# Output of a DFT surrogate for materials that may not exist (not simulated directly)

## amorphous C63Si37 at 2.298 g/cm³
ML-r²SCAN+rVV10 results
remark: a learned potential made the glass
elastic modulus: 186 GPa

## a-GeAsS (atomic ratio Ge:As:S = 30:28:42)
ML-r²SCAN+rVV10 results
remark: a learned potential made the glass
elastic modulus: 28 GPa

## AlB metallic glass (atomic ratio Al:B = 85:15)
ML-DFT (r2SCAN) results
remark: a learned potential made the glass; the modulus is about 15% above a fully relaxed glass's
elastic modulus: 91 GPa

## a-B<sub>26.5</sub>P<sub>8.1</sub>Al<sub>2.2</sub>O<sub>63.2</sub>
ML-r²SCAN+rVV10 results
remark: a learned potential made the glass
elastic modulus: 39 GPa

## a-Hf<sub>24.5</sub>Sr<sub>6.9</sub>Al<sub>5.1</sub>O<sub>63.5</sub>
ML-r²SCAN+rVV10 results
remark: a learned potential made the glass
elastic modulus: 121 GPa

## amorphous As18Ga7Te75
ML-r²SCAN+rVV10 results
remark: a learned potential made the glass
elastic modulus: 20 GPa

## ZrHfTa metallic glass (atomic ratio Zr:Hf:Ta = 73:18:9)
ML-DFT (r2SCAN) results
remark: a learned potential made the glass; the modulus is about 15% above a fully relaxed glass's
elastic modulus: 68 GPa

## amorphous Nb46Y28Si26 oxynitride with 50% N
ML-r²SCAN+rVV10 results
remark: a learned potential made the glass
elastic modulus: 128 GPa